Surrogate-model predictions

- Y₂SiO₅(101̄) covered by CuAu(110): surrogate r²SCAN+rVV10 (remark: this method failed a lab check: work of separation) ideal work of separation 0.9 J m-2
- TiSi(001) covered by YIr₂(100): surrogate r²SCAN+rVV10 ideal work of separation 3.7 J m-2
- LaB₆(111) covered by ThSe(100): surrogate r²SCAN+rVV10 ideal work of separation 1.5 J m-2
- K₂SnCl₆(110) covered by PtSn(101̄0): surrogate r²SCAN+rVV10 (remark: this method failed a lab check: work of separation) ideal work of separation 0.4 J m-2
- PrCd(100) covered by CoAl(110): surrogate r²SCAN+rVV10 ideal work of separation 2.7 J m-2
- FeF₂(101) covered by GeSe(100): surrogate r²SCAN+rVV10 ideal work of separation 0.5 J m-2
- AuSn(0001) covered by Zr(0001): surrogate r²SCAN+rVV10 ideal work of separation 3.2 J m-2
- trigonal Pr₂O₃(011̄1) covered by ThN(100): surrogate r²SCAN+rVV10 (remark: this method failed a lab check: work of separation) ideal work of separation 1.6 J m-2
- ZrMo₂O₈(001) covered by RuSi(110): surrogate r²SCAN+rVV10 ideal work of separation 1.2 J m-2
- Bi₂SiO₅(100) covered by VIr₃(100): surrogate r²SCAN+rVV10 (remark: this method failed a lab check: work of separation) ideal work of separation 3.7 J m-2
- CoSi₂(111) covered by Fe₂B(101): surrogate r²SCAN+rVV10 ideal work of separation 3.9 J m-2
- Mo₂N(001) covered by VH₂(110): surrogate r²SCAN+rVV10 ideal work of separation 3.2 J m-2